ML-r2SCAN gives Al8 Mg3 Pt3 (C2/m, monoclinic) a Young's modulus of elasticity of 110 GPa. ML-r2SCAN predicts that Ag3 Hf5 In1 Pt3 Zn6 (P4/nmm, tetragonal) has a Young's modulus of elasticity of 132 GPa.